This document contains no calculations or measurements, only machine-learned estimates of what each named method would give. Some random noise has been added.

Estimated relaxed work of separation for Ag(111) bonded to MoSi2(001) with P at 9.8 atoms per nm² in between (remark: this method has passed no lab check, and failed one on pairs that react) (ML-predicted r2SCAN+rVV10): 0.9 J m⁻².
ML-predicted r2SCAN+rVV10 | the In(101)/Hf-ended SrHfO3(101) stack with O at 3.0 atoms per nm² between the layers (remark: this method failed a lab check: a work of adhesion's change between two substrates) | film-substrate work of separation (including relaxation, with the impurity remaining on the surface where it is more stable) | 1.43 J m⁻²
The predicted relaxed separation work for Bi(0001) on NiSi(111) with 1.2e15 Cl atoms per square centimetre between them (remark: this method has passed no lab check, and failed one on pairs that react), using ML-predicted r2SCAN+rVV10, is 1.1 J m⁻².
Q: What is the ML-predicted r2SCAN+rVV10 relaxed work of separation for the interface between Sc(0001) and W2C(111) containing an amount of Cr equivalent to 1.21 ML (remark: this method has passed no lab check, and failed one on pairs that react)? A: about 3.9 J m⁻².
According to ML-predicted r2SCAN+rVV10, the relaxed separation work for the interface between TiN(001) and N-ended Ta2N(-12-11) containing 7.8 atoms of C per square nanometre (remark: this method has passed no lab check, and failed one on pairs that react) equals 1.5 J m⁻².
Based on ML-predicted r2SCAN+rVV10, the relaxed separation work (lower of the values for leaving the impurity on the film or on the substrate) for ZrC(001) covered first with an amount of Cl equivalent to 0.40 ML and then with Al3Sc(111) (remark: this method has passed no lab check, and failed one on pairs that react) is estimated at 0.7 J m⁻².
